Machine-learning estimates for possibly hypothetical materials (not calculations):

When HgZnTeSe (space group R3m) is calculated with ML-r2SCAN+rVV10, the bulk modulus is 53 GPa.

When Nb(110) on Mg-ended KMgF3(001) (cubic perovskite structure) is calculated with ML-r2SCAN+rVV10 with HSE06 band edges, the electron barrier is 3.48 eV.